Neural-network predictions for possibly hypothetical materials (not simulated directly)

[ML-r²SCAN+rVV10 with HSE06 band edges] magnesium telluride (10-10)/indium vanadate (010) heterojunction: valence band offset E_v(MgTe) − E_v(InVO4) = 2.64 eV
[ML-r²SCAN] ordered Cs1.5Na0.5WS4 (space group #164): hole effective mass = 2.21 m_0
[ML-r²SCAN+rVV10] amorphous zinc tungsten indium oxide (W/(Zn+W+In) = 0.28, In/(Zn+W+In) = 0.1) (remark: a learned potential made the glass): mass density (ρ) = 6.17 g/cm3
[ML-r²SCAN] Be2Si7Ni2 (space group #63): estimated bandgap = 0.00 eV
[ML-HSE06+SOC] In0.5Ga0.5As0.4375P0.5625–Al0.4375Ga0.5625As0.25Sb0.75 heterointerface on a (001) In0.5Ga0.5As substrate (remark: this method failed a lab check): conduction band offset E_c(Al0.4375Ga0.5625As0.25Sb0.75) − E_c(In0.5Ga0.5As0.4375P0.5625) = 0.68 eV
[ML-r²SCAN+rVV10] WSb2O6 (space group C2/m): hole effective mass = 1.48 m_0
[ML-HSE06] Cu3(AsO4)2 (space group R-3m): low-frequency dielectric constant = 10.2
[ML-r²SCAN and r²SCAN+rVV10] Pb3Y4F18 (space group I-43m): low-frequency dielectric constant = 16.2
[ML-r²SCAN] intermetallic La5Rh2Pt (space group #55): heat of formation = -0.78 eV atom⁻¹
[ML-r²SCAN] sodium magnesium antimonide (NaMgSb) (space group #216): B_0 = 34.2 GPa
[an ML model of a dielectric-dependent hybrid+SOC] β-Al0.25Ga1.75O3–β-Al0.25In0.5Ga1.25O3 heterointerface on a (−201) β-Al1.5Ga0.5O3 substrate (remark: this method failed a lab check): valence band offset E_v(β-Al0.25Ga1.75O3) − E_v(β-Al0.25In0.5Ga1.25O3) = -0.46 eV
[ML-r²SCAN] (0001)-oriented BiLaBa2As2O12 surface (space group #149): IP = 4.43 eV